Machine-learning estimates, not calculations

When interstitial Sb in charge state +3 in ZrSiO4 (zircon-type) is calculated with estimated r2SCAN, the long-range migration barrier is 1.41 eV.
When the B_In-F_i complex in cubic In2O3 is calculated with estimated HSE06, the complex binding energy, B_In(0) + F_i(0) → B_In–F_i(0) is 0.83 eV.
We ran ML-predicted HSE06 on a complex of indium substituting for yttrium and an O_i interstitial in cubic Y2O3 and found that its complex binding energy, In_Y(0) + O_i(+2) → In_Y–O_i(+2) is 0.43 eV.
We ran estimated r2SCAN on the Br interstitial in charge state +1 in cuprite Cu2O and found that its rate-limiting migration barrier is 0.45 eV.
We ran ML-predicted HSE06 on a complex of Nb at an Al site and Si at an Al site in θ-Al2O3 (remark: shallow levels aren't counted) and found that its transition level for +3/+2 relative to the VBM is 2.74 eV.
When the Fe_Hf substitutional defect directly beside substitutional Mg on the Hf site in polar orthorhombic HfO2 is calculated with ML-HSE06 (remark: shallow levels aren't counted), the -2/-3 charge-state transition energy above the VBM is 1.79 eV.
When mobile interstitial B in the -1 charge state in GaN (wurtzite) is calculated with ML-HSE06, the kinetic barrier to long-range diffusion is 1.88 eV.
When the As_Si-Be_Si complex in β-Si3N4 in P63/m is calculated with estimated HSE06, the energy lowering upon pairing, As_Si(-1) + Be_Si(-2) → As_Si–Be_Si(-3) is -0.73 eV.
When Br(O) diffusing via V(O) in charge state +3 in β-Ga2O3 is calculated with ML-HSE06, the migration barrier is 2.1 eV.
When the first-neighbour pair formed by Zr occupying one Hf site and the Cd_Hf substitutional defect in HfSiO4 in I41/amd is calculated with estimated HSE06, the complex binding energy with E_F at the valence band's top is 0.03 eV.
We ran estimated HSE06 on the F interstitial directly beside Ba on the Zn sublattice in wurtzite ZnO and found that its binding energy for all-neutral constituents is 0.64 eV.
We ran ML-estimated r2SCAN on chromium migration by the vacancy mechanism in SiC in F-43m (3C, on C's site, paired with a vacancy of C, charge -1) and found that its migration barrier is 5.16 eV.
When an extra Cu atom between lattice sites as a nearest neighbour of an interstitial Be atom in zinc-blende InP in F-43m is calculated with ML-estimated HSE06 (remark: shallow levels aren't counted), the ε(+3/+1) above the valence band maximum is 0.88 eV.
We ran ML-estimated HSE06 on a N_i interstitial beside an extra, interstitial K atom in hexagonal La2O3 in P-3m1 (remark: shallow levels aren't counted) and found that its position of the 0/-2 level above the VBM is 5.19 eV.
When a single Ta atom replacing Mo next to an interstitial Cu atom in 2H-MoS2 in P63/mmc is calculated with ML-HSE06, the reaction energy gain for Ta_Mo(-1) + Cu_i(+1) → Ta_Mo–Cu_i(0) is 0.51 eV.
We ran surrogate HSE06 on Zn at a Hf site next to a Zn atom occupying a Hf site in HfZrO4 in Pc (an ordered alloy) and found that its association energy for Zn_Hf(-2) + Zn_Hf(-2) → Zn_Hf–Zn_Hf(-4) is -0.39 eV.
When the Ni_i defect immediately neighbouring W substituting for Ga in zinc-blende GaAs is calculated with estimated HSE06 (remark: shallow levels aren't counted), the position of the +3/+2 level above the VBM is 0.06 eV.
When substitutional Ta on the Zr site immediately neighbouring Cu occupying one Zr site in monoclinic ZrO2 is calculated with surrogate HSE06 (remark: shallow levels aren't counted), the energy of the -2/-3 transition above the valence band top is 5.16 eV.
When Fe on Al's site next to interstitial Li in wurtzite AlN is calculated with estimated HSE06, the energy lowering upon pairing, Fe_Al(0) + Li_i(+1) → Fe_Al–Li_i(+1) is 0.14 eV.
When a nearest-neighbor pair of Te replacing an As atom and Be substituting for In in In0.5Ga0.5As, with In and Ga in alternate (001) planes (the real alloy is mostly random) is calculated with ML-predicted HSE06, the binding energy (positive if they attract) (Be_In(-1) + Te_As(+1) → Be_In–Te_As(0)) is 0.45 eV.
We ran ML-HSE06 on the 1NN complex of one Mn atom in an interstitial position with Sb occupying one Sn site in rutile SnO2 in P42/mnm and found that its binding energy (positive if they attract) (Fermi level at mid-gap) is -0.77 eV.
We ran ML-estimated r2SCAN on I atom at an interstitial site in the -1 charge state in SiO2 (α-quartz) and found that its kinetic barrier to long-range diffusion is 0.36 eV.
We ran estimated HSE06 on Al on Ge's site next to Si on O's site in quartz-type GeO2 and found that its pair binding energy for a Fermi level at the conduction band's bottom is -1.45 eV.
When the Li interstitial as a nearest neighbour of substitutional W on the Zn site in zinc-blende ZnSe is calculated with ML-estimated HSE06 (remark: shallow levels aren't counted), the ε(+3/+2) above the valence band maximum is 0.66 eV.
We ran surrogate HSE06 on the P_Ge-Zn_Ge complex in germanium and found that its binding energy for all-neutral constituents is 1.65 eV.
When a vacancy left by a missing Si atom adjacent to Br substituting for Si in diamond cubic Si in Fd-3m is calculated with ML-HSE06 (remark: shallow levels aren't counted), the +1/0 thermodynamic level (from VBM) is 0.87 eV.
When a sodium atom at an interstitial site beside carbon on the boron site in c-BN is calculated with surrogate HSE06 (remark: shallow levels aren't counted), the +2/0 thermodynamic level (from VBM) is 3.71 eV.
We ran estimated HSE06 on a vacancy of O next to interstitial vanadium (V, which isn't a vacancy) in Si2N2O in Cmc21 and found that its complex binding energy (V<sub>O</sub><sup>+1</sup> + vanadium<sub>i</sub><sup>+2</sup> → (V<sub>O</sub>-vanadium<sub>i</sub>)<sup>+3</sup>, positive = bound) is 0.73 eV.
When P on O's site next to interstitial C in wurtzite BeO is calculated with surrogate HSE06 (remark: shallow levels aren't counted), the thermodynamic charge transition level (+2/+1) from the valence band is 2.6 eV.
We ran surrogate HSE06 on Li on In's site next to W on In's site in InGaZnO4 in P2/m (an ordered alloy) and found that its pair binding energy for a Fermi level at the valence band's top is 0.48 eV.
We ran ML-estimated r2SCAN on cadmium migration by the vacancy mechanism in Cu in Fm-3m (fcc, on Cu's site, paired with a vacancy of Cu) and found that its long-range migration barrier is 0.83 eV.
When Sc on Zn's site next to W on Zn's site in zinc-blende ZnTe is calculated with ML-HSE06, the binding energy (positive if they attract) (Fermi level at the conduction band's bottom) is 0.03 eV.